Estimates, from a fitted model

Columns: ML-estimated χ [eV]; ML-estimated elastic modulus [GPa]
CsK₂P, 0.87, 18.8
Ca₁.₉Mg₀.₁Nb₂O₇, 3.01, 178
Ba₃ScMn₆P₇, 2.92, 96
Tl₂Se₃ (C2/c, monoclinic), 4.06, 23.8
TiS₀.₅O₁.₅, 4.64, 153
BaIn₄O₇, 3.99, 138
LiBiSe₂, 4.08, 52
Zn0.95Sn1.05N2, 4.76, 178
SrCu₂SnSe₄, 3.86, 52
Ru₀.₉Rh₀.₁S₁.₉₇, 4.58, 288
Co₀.₂₄₂₅Pt₀.₇₂₇₅S₂, 4.83, 97
Cs₀.₀₅K₀.₉₅Cl, 0.52, 22.5
Cs₂AgBi₀.₆₂Sb₀.₃₈Br₆, 3.77, 23.2
BaCu1.4Rb0.6SnS4, 2.97, 54
NaBr₀.₂Cl₀.₈, 0.83, 33.6
CdAgAlS₃, 3.84, 54
Al2Zn9InAs9, 3.85, 91
CdH₄C₃OIN₃, 2.90, 15.5
GeO, 3.72, 74
CuTi₀.₉₅₂S₀.₉₅₂N₀.₉Br₀.₁, 4.28, 120
GeH₆CBr₃N, 3.25, 13.3
H6SnCNF3, 2.39, 20.6
Ca2Ge3S2O11, 2.56, 79
AgF₄C₂S₂N₃, 3.52, 14.4
Zn₁.₃Sn₀.₇N₂ (P6₃mc, hexagonal), 4.31, 183
K2PdC4N4Cl4, 3.01, 13.3
Cd₂.₇Zn₀.₃P₂, 4.03, 66
Zn₀.₉₄Sn₁.₀₆N₂, 4.75, 178
As₀.₄P₀.₆, 4.01, 55
Tl2Ag6Cl2O9, 4.14, 29.6
RbAsS₂, 2.76, 18.9
EuSbTe3, 4.26, 41.5